Formula & Symmetry & Theory & Estimated band gap [eV] \\
\hline
Cu2 Li2 Np1 Te4 & C2/m, monoclinic & ML-HSE06 hybrid DFT & 0.49 \\
Hf2 P1 Rh5 & Pbam, orthorhombic & ML-HSE06 hybrid DFT & 0.00 \\
Al2 In1 N3 & Cmc2_1, orthorhombic & ML-GW (G0W0 from r2SCAN) & 3.88 \\
In3 P5 Sn1 Zn1 & Pm, monoclinic & ML-DD-RSH-CAM with spin-orbit coupling & 1.22 \\
Hf1 Na1 O5 P1 & Pna2_1, orthorhombic & ML-HSE06 hybrid DFT & 6.82 \\
Co2 N2 Pd1 & P-3m1, trigonal & ML-GW (G0W0 from r2SCAN) & 0.06 \\
Ta2 Te4 Ti1 & C2/m, monoclinic & ML-HSE06 hybrid DFT & 0.00 \\
Al1 B1 Li4 N2 O2 & P2_1, monoclinic & ML-HSE06 hybrid DFT & 5.44 \\